Surrogate-model predictions (not simulated directly)

Crystal	Symmetry	Case	Method	Remark	Result
monolayer GaTe on VS2	-	-	ML-r²SCAN+rVV10 with HSE06 band edges	this method failed a lab check	E$_{c}$ − E$_{F}$ at the interface 1.6 eV
film of Tc$_{3}$Be on a-ZrO$_{2}$	-	-	ML-r²SCAN	a learned potential made the glass; this method failed a lab check	metal gate effective work function 4.2 eV
K-Mg-Bi compound KMg$_{3}$Bi	Cmcm, orthorhombic	(112) surface plane	ML-r²SCAN+rVV10	-	surface energy 0.5 J/m²
bcc Mo	-	manganese dissolved at low concentration	ML-r²SCAN	-	enthalpy of dissolution of the solute from its elemental form 0.2 eV
monolayer GaTe on a NiAl(110) electrode	-	-	ML-r²SCAN+rVV10 with HSE06 band edges	this method failed a lab check	E$_{c}$ − E$_{F}$ at the interface 0.6 eV
AmTaO4	Cmc21	-	ML-r²SCAN+rVV10	-	estimated VBM–CBM gap 0.6 eV
V$_{9}$O$_{2}$N$_{4}$	P-3c1, trigonal	-	ML-r²SCAN	-	bulk elastic modulus 273 GPa
InBi contact on ZnO(0001)	-	-	ML-r²SCAN	-	interfacial energy per unit area (γ$_{int}$) 0.8 J/m²
AgCu$_{2}$Fe$_{4}$GaCs$_{2}$O$_{10}$	C2/m, monoclinic	-	ML-r²SCAN+U	-	ΔE$_{f}$ -1.5 eV/atom
InSiTe$_{3}$	P-31m, trigonal	Sb$_{\mathrm{Te}}$	ML-r²SCAN+rVV10 with HSE06 band edges	further charges may be stable	charge-state transition level (0/+) referenced to the VBM 0.2 eV
film of Sb(0001) on TiO2-terminated cubic perovskite-structured SrTiO$_{3}$(001)	-	-	ML-r²SCAN+rVV10	this method failed a lab check	ideal work of separation 0.4 J/m²
Si$_{1-x}$Sn$_{x}$ (x = 0.0625)/MgS interface grown on Si$_{0.75}$Ge$_{0.25}$(110)	-	-	ML-HSE06+SOC	this method failed a lab check	conduction-band edge of the second layer above that of the first layer 0.6 eV
Mg2NbSn3	P4/mmm	-	ML-r²SCAN	-	ΔE$_{f}$ 0.0 eV/atom
I41md TaP(101) on F-43m BAs(111)A, fit 2	-	-	ML-r²SCAN+rVV10 with HSE06 band edges	this method failed a lab check	E$_{c}$ − E$_{F}$ at the interface 1.1 eV
ZrNi2Ga on Si(111), with segregated Ag	-	-	ML-r²SCAN with HSE06 band edges	this method failed a lab check	E$_{c}$ − E$_{F}$ at the interface 0.4 eV
yttrium iron aluminum oxide (Y$_{3}$Fe$_{2}$AlO$_{9}$)	P4$_{2}$mc, tetragonal	-	ML-r²SCAN+U	without LO-TO splitting	highest-frequency Γ mode without LO–TO splitting 777 cm^-1
Yb-Cr-Al compound YbCr$_{4}$Al$_{8}$	I4/mmm, tetragonal	-	ML-r²SCAN	-	bulk elastic modulus 91 GPa
Zr	P6$_{3}$/mmc, hexagonal	tungsten dissolved at low concentration	ML-r²SCAN	-	enthalpy of dissolution of the solute from its elemental form 1.4 eV
Sr-Sn compound Sr$_{5}$Sn$_{2}$	C2/c, monoclinic	-	ML-r²SCAN	-	ħω_p 0.7 eV
CuSr9O10	P-1	(001) surface, from the bulk band edges	ML-r²SCAN+U	-	IP 3.4 eV
amorphous yttrium tantalum silicon oxynitride (Ta/(Y+Ta+Si) = 0.34, Si/(Y+Ta+Si) = 0.31, N/(N+O) = 0.12)	-	-	ML-r²SCAN+rVV10	a learned potential made the glass	Young modulus 101 GPa
La-Th-Co compound LaThCo$_{4}$	R3m, rhombohedral	(01-15) surface plane	ML-RPBE	-	CO adsorption energy (RPBE) -2.0 eV
lanthanum scandium aluminum oxide (LaScAl$_{2}$O$_{6}$)	P4/mmm, tetragonal	(001) surface plane	ML-r²SCAN	-	IP 5.4 eV
TaIr contact on 4H-SiC(0001)	-	-	ML-r²SCAN with HSE06 band edges	this method failed a lab check	E$_{c}$ − E$_{F}$ at the interface 1.1 eV
ScAl$_{3}$(100) [Pm-3m] on InTe(100) [Fm-3m]	-	-	ML-r²SCAN+rVV10	this method failed a lab check	ideal work of separation 1.4 J/m²
amorphous In$_{0.39}$Ga$_{0.38}$Sn$_{0.23}$O$_{x}$	-	-	ML-r²SCAN+rVV10	a learned potential made the glass	Young modulus 117 GPa
In0.125Al0.25Ga0.625As0.5625Sb0.4375/InP on In0.5625Al0.4375As(001)	-	-	ML-HSE06+SOC	this method failed a lab check	conduction-band edge of the second layer above that of the first layer -0.3 eV
YPd2In	Fm-3m	-	ML-r²SCAN	-	room-temperature resistivity 23 μΩ cm
Nb$_{2}$CaSiO$_{8}$	Pm-3m, cubic	-	ML-r²SCAN, averaged at 300 K, over all directions	-	average hole effective mass 1.9 m_0
Pd4SnTe5	C2/m	-	ML-r²SCAN+rVV10	-	elastic shear modulus 21 GPa
CaGe$_{4}$O$_{9}$	Ima2, orthorhombic	-	ML-r²SCAN+rVV10	-	elastic shear modulus 45 GPa
silver gold bromide (Ag$_{2}$AuBr$_{6}$)	P2$_{1}$/c, monoclinic	V$_{\mathrm{Br}}^{0}$, Br-rich regime	ML-r²SCAN+rVV10	-	formation energy E$_{f}$ 0.8 eV